Machine-learning estimates for real and hypothetical materials (not simulated directly):

We ran ML-r2SCAN+rVV10 with HSE06 band edges on an indium-for-tin substitution in stannous telluride in Pnma, No. 62 (remark: further charges may be stable) and found that its transition level above valence band (0/-1) is 0.05 eV.